Estimates for ideal, clean interfaces

| Formula | Method | Remark | Result |
|---|---|---|---|
| Pb(111) on MgSiN2(100) (β-NaFeO2 structure) | ML-r2SCAN+rVV10 | this method failed its lab check | ideal work of separation (W_sep) 0.97 J/m2 |
| cubic Fe (111) on CsCl-type TmTl (111) | ML-r2SCAN+rVV10 | - | separation work 3.02 J/m2 |
| Pm-3m HfIr3(111) on P42/mnm NiF2(101) | ML-r2SCAN+rVV10 | this method failed a lab check: work of separation | separation work 1.67 J/m2 |
| hexagonal AgCoO2 (10-10) on rock-salt MgO (100) | ML-r2SCAN+rVV10 | - | separation work 0.87 J/m2 |
| hexagonal NiAs (10-11) on TaN (10-10) (P-62m) | ML-r2SCAN+rVV10 | - | separation work 3.43 J/m2 |
| orthorhombic LiC (101) on orthorhombic SrZnO2 (001) | ML-r2SCAN+rVV10 | - | separation work 1.18 J/m2 |
| SiC (110) (F-43m) on orthorhombic perovskite NaMgF3 (001) | ML-r2SCAN+rVV10 | - | separation work 2.1 J/m2 |
| orthorhombic Pt2Ge3 (100) on rock-salt ThP (100) | ML-r2SCAN+rVV10 | - | separation work 2.13 J/m2 |
| P6/mmm LaCu2(0001) on Pm-3m FeRh(111) | ML-r2SCAN+rVV10 | - | separation work 3.57 J/m2 |
| orthorhombic RuAs2 (101) on cubic BaZrO3 (100) | ML-r2SCAN+rVV10 | - | separation work 1.16 J/m2 |
| Ba (110)/Y2SiO5 (001) stack | ML-r2SCAN+rVV10 | this method failed a lab check: a work of adhesion's change between two substrates | ideal work of separation (W_sep) 1.03 J/m2 |
| P63/mmc Ta2AlC(0001) on P63/mcm Zr5Al3C(10-10) | ML-r2SCAN+rVV10 | - | separation work 4.41 J/m2 |
| tetragonal Sn (110) on cubic BaZrO3 (100) | ML-r2SCAN+rVV10 | this method failed a lab check: work of separation | separation work 0.64 J/m2 |
| C15 NdMg2 (111) on rhombohedral InSe (0001) | ML-r2SCAN+rVV10 | this method failed a lab check: work of separation | separation work 1.67 J/m2 |
| Fm-3m K2PdCl6(111) on R-3m CuInO2(01-12) | ML-r2SCAN+rVV10 | - | separation work 0.8 J/m2 |
| body-centered tetragonal In (101) on tetragonal Zr2Ni (101) | ML-r2SCAN+rVV10 | - | separation work 2.61 J/m2 |